| formula | space group | case | functional | remark | result |
|---|---|---|---|---|---|
| CuCl(100) covered by Nb5Si3(110), fit 2 | - | - | ML-r2SCAN+rVV10 | this method failed a lab check | ideal work of separation 2.37 J m-2 |
| C6H8AgN3O2 | P21 | - | ML-r2SCAN+rVV10 | - | formation energy -0.18 eV per atom |
| Li4P2S6 | C2/m | - | ML-r2SCAN+rVV10 | - | formation energy -1.00 eV per atom |
| scheelite-type LuAsO4 | - | native Lu interstitial (Lu_i) | ML-r2SCAN with HSE06 band edges | further charges may be stable | donor level (+/0) above E_v 4.46 eV |
| monoclinic Bi3PO7 | Cm | - | ML-r²SCAN | - | estimated band gap 2.88 eV |
| amorphous S61Ti39 oxynitride with 39% N | - | - | ML-r²SCAN | a learned potential made the glass | estimated electronic band gap taking tail states into account 1.72 eV |
| orthorhombic NiPd2O3 | Cccm | - | ML-r2SCAN+U | - | rigidity modulus 41.4 GPa |
| hexagonal Ru | P63/mmc | dilute Si impurity | ML-r²SCAN | - | ΔH_sol (elemental solute reference) -0.48 eV |